Crystal, Functional, Remark, W_sep [J m-2]
BaMg2Sb2 (0001) on a GeF2 (101) substrate, ML-r2SCAN+rVV10, this method failed a lab check, 0.78
Fm-3m ScSb(100) on Fm-3m ZrN(100), ML-r2SCAN+rVV10, this method failed a lab check, 1.30